# Approximate values from a learned model for possibly hypothetical materials (not calculations)

We ran ML-r2SCAN meta-GGA on the (211) cubic perovskite TaKO3 surface and found that its ionization potential (IP) is 6.50 eV.

We ran ML-r²SCAN+rVV10 with HSE06 band edges on monolayer WSSe (S side down) on Nb2CS2 (remark: this method failed a lab check) and found that its electron injection barrier is 1.51 eV.

When P4/nmm WO3 (001) on top of Im-3m Nb (110) is calculated with ML-r²SCAN+rVV10 (remark: this method failed a lab check), the work of separation is 2.83 J/m2.

We ran ML-r²SCAN+rVV10 on LiCsTeBr6 (space group #149) and found that its effective mass of electrons is 2.12 m_0.